Machine-learning estimates, not calculations

We ran estimated HSE06 hybrid DFT on vacancy-mediated vanadium diffusion on the C sublattice in 4H-SiC in P6₃mc, #186 (q = +1) and found that its migration barrier is 5.15 eV.